Within ML-r²SCAN, Ta$_{5}$Ge (Cm) is found to have an estimated band gap of 0.00 eV.

Within ML-r²SCAN+rVV10 with HSE06 band edges, 1L antimonene contacted by Pd(111) (remark: this method failed a lab check) is found to have an electron barrier of 1.01 eV.